formula & symmetry & case & theory & remark & result \\
\hline
hexagonal Sc$_2$H$_2$S & P6$_3$/mmc & - & ML-r²SCAN & - & mean linear CTE at room temperature 11 ppm/°C \\
non-crystalline iron-cobalt-niobium-boron (29 at.% Fe, 28 at.% Co, 10 at.% Nb and 33 at.% B) & - & - & ML-r²SCAN & a learned potential made the glass; the modulus is about 15% above a fully relaxed glass's & Young modulus 208 GPa \\
gallium-germanium-selenium glass (14 at.% Ga, 23 at.% Ge and 63 at.% Se) & - & - & ML-HSE & a learned potential made the glass & predicted E$_{gap}$ (excl. tail states) 2.2 eV \\
junction between In$_{0.375}$Al$_{0.625}$As$_{0.75}$P$_{0.25}$ and InAlP (In fraction 0.875), (001) orientation, at the in-plane lattice constant of GaAs & - & - & ML-HSE06 with spin–orbit coupling & this method failed a lab check & valence-band offset (In$_{0.375}$Al$_{0.625}$As$_{0.75}$P$_{0.25}$ minus In$_{0.875}$Al$_{0.125}$P) 0.1 eV \\
germanium-silicon-arsenic-selenium glass (30 at.% Ge, 9 at.% Si, 8 at.% As and 53 at.% Se) & - & - & ML-r2SCAN with HSE06's shift & a learned potential made the glass; this method failed a lab check & predicted optical band gap (Tauc) 1.3 eV \\
rhombohedral Ir$_6$Sn$_{14}$CuV$_2$Sm & R$\bar{3}$m & - & ML-r²SCAN & 4f levels left out & predicted bandgap 0.0 eV \\
non-crystalline nickel-hafnium-silicon (75 at.% Ni, 6 at.% Hf and 19 at.% Si) & - & - & ML-r²SCAN & a learned potential made the glass; the modulus is about 15% above a fully relaxed glass's & Young modulus 130 GPa \\
rhombohedral MoMgCa$_2$O$_6$ & R3 & - & ML-r²SCAN & - & isotopically pure average lattice thermal conductivity at room temperature (r2SCAN, BTE) 4 W/mK \\
monoclinic CePbF$_6$ & P2/c & - & ML-r²SCAN & without LO-TO splitting & highest phonon wavenumber at q = 0 (without LO–TO splitting) 497 cm⁻¹ \\
amorphous SiO$_2$/HfO$_2$ stack with an oxide layer whose cations are 50% ytterbium and 50% lanthanum at a combined areal density of 3.6×10¹⁴ cm⁻² & - & - & ML-r²SCAN & a learned potential made the glass; this method failed a lab check; the HfO2 is largely crystalline & Vth change -0.47 V \\
rhombohedral InSbSe$_3$ & R3m & - & ML-r2SCAN+rVV10 & - & isotopically pure average lattice thermal conductivity at room temperature (r2SCAN, BTE) 1.1 W/mK \\
monoclinic PbSn$_3$I$_2$Br$_6$ & P2$_1$ & at 300 K & ML-r2SCAN+rVV10 & - & isotopically pure κ$_{ph}$ 0.32 W/mK \\
orthorhombic Sn$_4$Zr$_3$Ge$_2$ & Imma & - & ML-r²SCAN & - & mean linear CTE at room temperature 12 ppm/°C \\
Ge–a-Ca$_{0.6}$Sr$_{0.4}$O interface & - & - & ML-r2SCAN with hybrid band edges & a learned potential made the glass; this method failed a lab check & electron injection barrier 1.9 eV \\
monoclinic Hf$_8$Mg$_4$Si$_6$Ni$_3$Rh$_6$ & C2/m & - & ML-r²SCAN & - & bulk modulus B$_0$ 158 GPa \\
junction between InAsSb (Sb fraction 0.125) and InAs$_{0.125}$P$_{0.5625}$Sb$_{0.3125}$, (001) orientation, at the in-plane lattice constant of InP & - & - & ML-HSE06 with spin–orbit coupling & this method failed a lab check & valence-band offset (InAs$_{0.875}$Sb$_{0.125}$ minus InAs$_{0.125}$P$_{0.5625}$Sb$_{0.3125}$) 0.0 eV \\